# ML estimates for real and hypothetical materials (not first-principles results)

Q: What does ML-r2SCAN+rVV10 give for a-Lu₀.₄Ca₀.₃₁Hf₀.₂₉O₁.₄₉ (remark: a learned potential made the glass)?
A: The energy of formation from the elements is -3.60 eV per atom.

Task: estimate the ML-r2SCAN+rVV10 result for a-Al₀.₄₇B₀.₂₈Sr₀.₂₅O₁.₃₈ (remark: a learned potential made the glass).
Answer: energy of formation from the elements -3.09 eV per atom

Q: What does ML-r2SCAN+rVV10 give for a-Ca₀.₄₈B₀.₄₄Al₀.₀₈O₁.₂₆ (remark: a learned potential made the glass)?
A: The energy of formation from the elements is -3.05 eV per atom.

Q: What does ML-r2SCAN+rVV10 give for amorphous Al51Hf27W22 oxide (remark: a learned potential made the glass)?
A: The energy of formation from the elements is -3.05 eV per atom.

Q: What does ML-r2SCAN+rVV10 give for amorphous hafnium silicon scandium oxynitride (Si/(Hf+Si+Sc) = 0.16, Sc/(Hf+Si+Sc) = 0.08, N/(N+O) = 0.71) (remark: a learned potential made the glass)?
A: The energy of formation from the elements is -2.19 eV per atom.

Q: What does ML-r2SCAN+rVV10 give for amorphous Zr39H53Fe8 at 2.264 g/cm³ (remark: a learned potential made the glass)?
A: The energy of formation from the elements is -0.41 eV per atom.

Q: What does ML-r2SCAN+rVV10 give for a-Y₀.₂₈Si₀.₂₇H₀.₂₃N₀.₂₂ (mass density 2.616 g cm⁻³) (remark: a learned potential made the glass)?
A: The energy of formation from the elements is -0.92 eV per atom.

Task: estimate the ML-r2SCAN+rVV10 result for a-Se₀.₅₅Sb₀.₂₇In₀.₁₈ (remark: a learned potential made the glass).
Answer: energy of formation from the elements -0.31 eV per atom

Task: estimate the ML-r2SCAN+rVV10 result for amorphous In66Ta34 oxide (remark: a learned potential made the glass).
Answer: energy of formation from the elements -2.33 eV per atom

Task: estimate the ML-r2SCAN+rVV10 result for amorphous Hf81Lu19 oxynitride with 12% N (remark: a learned potential made the glass).
Answer: energy of formation from the elements -3.50 eV per atom

Task: estimate the ML-r2SCAN+rVV10 result for a-Te₀.₈In₀.₁₂Al₀.₀₈O₁.₉ (remark: a learned potential made the glass).
Answer: energy of formation from the elements -1.31 eV per atom

Task: estimate the ML-r2SCAN+rVV10 result for a-La₀.₇₉Y₀.₁₃Al₀.₀₈Ox (remark: a learned potential made the glass).
Answer: energy of formation from the elements -3.66 eV per atom